We used a machine-learned model to estimate what the named method would give for every value below; these are not calculations or measurements. Some random noise has been added.

For an interstitial chromium atom added to a single In4V defect in Si-I (remark: all defects neutral), the ML-predicted HSE06 binding energy of the added interstitial is 1.38 eV.
For the B_i defect at the Si(110) face beneath a layer of Ca5Ge3 (remark: an idealized interface), the ML-predicted r²SCAN dopant segregation energy (positive if the dopant prefers the semiconductor interior to every interface site) is -4.2 eV.
For the arsenic-on-Ge substitution in the interfacial region of NiSi/Ge(110) (remark: an idealized interface), the ML-predicted r²SCAN interface segregation energy (lowest-energy interface site minus semiconductor bulk site) is about -1.16 eV.
If ML-predicted HSE06 is used for the Na–Fe complex (Na<sub>Si</sub>–Fe<sub>Si</sub>) in zincblende Si<sub>0.5</sub>Ge<sub>0.5</sub> (an ordered alloy), the resulting binding energy of the complex (neutral pair from neutral constituents, > 0 is attractive) is 0.7 eV.
For the relaxed work of separation for an overlayer of La(111) on VB(101) with 2.0 atoms of nitrogen per square nanometre at the buried interface (remark: not checked against measurements), the ML-predicted r²SCAN value is 2.43 J m⁻².
In ML-predicted HSE06, the E_bind (neutral defects, positive means attraction) associated with Sb on O's site next to interstitial Zn in monoclinic ZrO2 (P21/c) is 2.1 eV.
For interstitial hafnium at the interface between ScSi (CrB type) and SiGe(110) (remark: an idealized interface), the ML-predicted r²SCAN segregation energy (dopant energy at the best interface site minus that inside the semiconductor) is about -2.9 eV.
Within ML-predicted HSE06, the incremental interstitial binding energy for titanium at an interstitial site attached to a cluster of three Al substituted next to a vacancy in diamond-cubic Ge (Fd-3m, no. 227) (remark: all defects neutral) comes to 2.58 eV.
Q: What is the ML-predicted HSE06 pairing energy for neutral pair from neutral constituents (> 0 is attractive) for the scandium-strontium pair (Sc_i–Sr_Mo) in molybdenite (moly disulfide) (P63/mmc)? A: about 1.9 eV.
What does ML-predicted HSE06 give for the binding energy (positive if they attract) (between neutral defects) of As at a substitutional site neighboring O in an interstitial position in diamond-cubic germanium? 0.7 eV.
